Formula & Space group & Case & Method & Remark & Result \\
\hline
ScAlN$_2$(100) (Pmc2$_1$) [wurtzite (11-20)] contacted by Ga(001) (Cmce) & - & - & ML-r²SCAN+rVV10 with HSE06 band edges & this method failed a lab check & electron barrier height 1.8 eV \\
Rb3Ca2CdF9 & P-3m1 & - & ML-r2SCAN & - & static ε$_r$ 9 \\
LaPt$_3$Sn & P4mm & - & ML-r2SCAN & - & formation enthalpy -0.9 eV per atom \\
La$_2$NiZnTe$_5$ & Cmc2$_1$ & F atom occupying a Te lattice site & ML-HSE06 & further charges may be stable & transition level ε(+1/0) measured from the VBM 0.7 eV \\
Hf$_5$TiN$_6$(10-10) slab & P3m1 & - & ML-RPBE & - & ΔE_N (RPBE) -0.7 eV \\
PdH/GaP(100) Schottky junction & - & - & ML-r2SCAN & - & interface energy per unit area 0.1 J/m² \\
amorphous Si79P13B8 oxide & - & - & ML-r²SCAN with HSE06's shift & a learned potential made the glass; this method failed a lab check & predicted Tauc bandgap E$_g$ 8.0 eV \\
amorphous W96B4 oxynitride with 87% N & - & - & ML-r²SCAN+rVV10 & a learned potential made the glass & modulus of elasticity 145 GPa \\
PdTe2 on AlGaN2(000-1) & - & - & ML-r²SCAN with HSE06 band edges & this method failed a lab check & electron barrier height 2.8 eV \\
F-43m SiGe(110) on P63/mmc SrIn2P2(0001) & - & - & ML-r²SCAN+rVV10 with HSE06 band edges & - & valence band offset of the film with respect to the substrate 0.0 eV \\
La3AsIrO8 & R32 & - & ML-r²SCAN+U+rVV10 & - & formation enthalpy -2.7 eV per atom \\
GeSb$_2$Te$_4$(0001) (R-3m) on top of Sr$_3$GaN$_3$(10-11) (P6$_3$/m) & - & - & ML-r²SCAN+rVV10 with HSE06 band edges & - & valence band offset of the film with respect to the substrate 0.4 eV \\